Estimated by a model fitted to DFT

Compound & Functional & Remark & Work of separation [J m⁻²] \\
\hline
orthorhombic Pd$_{3}$S (001)/tetragonal TaRu (111) junction & estimated r2SCAN+rVV10 & - & 4.28 \\
P63/mmc CuS(0001) on Fm-3m BaF2(111) & estimated r2SCAN+rVV10 & this method failed a lab check: work of separation & 0.46 \\
La (001) coating on FeB-type TiB (101) & estimated r2SCAN+rVV10 & this method has passed no lab check, and failed one on pairs that react & 2.85 \\
Pt$_{3}$Sn (111) coating on rock salt-type BaO (001) & estimated r2SCAN+rVV10 & this method failed a lab check: a work of adhesion's change between two substrates & 1.02 \\
hexagonal Hf (0001)/cubic TmIn$_{3}$ (111) junction & estimated r2SCAN+rVV10 & - & 2.96 \\
cubic MgO (100)/cubic InSb (110) junction & estimated r2SCAN+rVV10 & - & 0.27 \\
Pbcn W2C(111) on P21/m Zn3Mo2O9(101) & estimated r2SCAN+rVV10 & this method failed a lab check: work of separation & 2.03 \\
cubic ZrMo$_{2}$ (100)/orthorhombic Ru$_{2}$Si (001) junction & estimated r2SCAN+rVV10 & - & 4.93 \\
tetragonal TaRu (110)/orthorhombic In$_{4}$Te$_{3}$ (010) junction & estimated r2SCAN+rVV10 & this method failed a lab check: work of separation & 1.94 \\
cubic LaNi$_{2}$ (100)/monoclinic HfS$_{3}$ (001) junction & estimated r2SCAN+rVV10 & this method failed a lab check: work of separation & 1.83 \\
orthorhombic Cu$_{2}$ZnSiS$_{4}$ (010)/orthorhombic CsCuO (110) junction & estimated r2SCAN+rVV10 & - & 0.3 \\
monoclinic Pd$_{7}$Se$_{2}$ (001)/tetragonal Pt$_{2}$Si (112) junction & estimated r2SCAN+rVV10 & - & 2.86 \\
orthorhombic TlAgTe (001)/trigonal Ba$_{5}$Nb$_{4}$O$_{15}$ (0001) junction & estimated r2SCAN+rVV10 & - & 0.48 \\
rhombohedral CuAlO$_{2}$ (01$\bar{1}$2)/orthorhombic K$_{2}$PtS$_{2}$ (011) junction & estimated r2SCAN+rVV10 & - & 0.73 \\
cubic Mo$_{3}$Ge (100)/rhombohedral Al$_{2}$O$_{3}$ (01$\bar{1}$2) junction & estimated r2SCAN+rVV10 & this method failed a lab check: work of separation & 1.79 \\
P6/mmm LaZn5(0001) on P63/mmc Sc2O2S(0001) & estimated r2SCAN+rVV10 & this method failed a lab check: work of separation & 0.79 \\
tetragonal ZrAl$_{3}$ (001)/tetragonal NdSF (001) junction & estimated r2SCAN+rVV10 & this method failed a lab check: work of separation & 1.63 \\
cubic Au (110)/orthorhombic BaI$_{2}$ (101) junction & estimated r2SCAN+rVV10 & this method failed a lab check: work of separation & 0.71 \\
cubic YIr$_{2}$ (111)/orthorhombic ScSi (010) junction & estimated r2SCAN+rVV10 & - & 3.04 \\
Ir (111) coating on anti-CdI2-type Nb$_{2}$C (01$\bar{1}$1) & estimated r2SCAN+rVV10 & this method has passed no lab check, and failed one on pairs that react & 4.9 \\
cubic TmMg (100)/tetragonal Zr$_{5}$Te$_{4}$ (110) junction & estimated r2SCAN+rVV10 & - & 1.74 \\
orthorhombic Pd$_{7}$Se$_{4}$ (010)/cubic Rb$_{2}$TeCl$_{6}$ (110) junction & estimated r2SCAN+rVV10 & this method failed a lab check: work of separation & 0.42 \\
hexagonal Zn (10$\bar{1}$0)/cubic V$_{3}$Ge (100) junction & estimated r2SCAN+rVV10 & - & 2.93 \\
cubic Mo (110)/orthorhombic NiGe (011) junction & estimated r2SCAN+rVV10 & - & 3.39 \\